Machine-learning estimates, not calculations

Crystal  Symmetry  System  Method  Remark  Result
4H-SiC  P63mc, #186  Cr–F defect pair (Cr_i–F_i)  surrogate hybrid DFT (HSE06)  -  association energy (energy cost of separating the pair) for E_F at midgap 1.06 eV
orthorhombic HfO2  Pca21, #29  Ti–Na defect pair (Ti_Hf–Na_i)  ML-hybrid DFT (HSE06)  shallow levels aren't counted  (0/-) charge transition level above the VBM 4.94 eV
α-Al2O3  R-3c  La on Al's site next to O on Al's site  ML-predicted hybrid DFT (HSE06)  shallow levels aren't counted  (3+/2+) charge transition level above the VBM 0.52 eV